Sr/O site exchange in Sr5O4 (P4/nmm) (charge: 0) was studied in ML-r2SCAN meta-GGA, where its formation energy of a close antisite pair equals 6.87 eV. Sn and Ti on each other's sites in BaSrTiSn4O11 (P-1) (charge: 0) was studied in ML-r2SCAN meta-GGA, where its formation energy of a close antisite pair equals 1.10 eV. Ga and Mg on each other's sites in LaMg2Ga2 (P4/nmm) (charge: 0) was studied in ML-r2SCAN meta-GGA, where its formation energy of a close antisite pair equals 0.56 eV. Te/Pt site exchange in PtCrTe4 (P2/m) (charge: 0) was studied in ML-r2SCAN meta-GGA, where its formation energy of a close antisite pair equals 1.84 eV.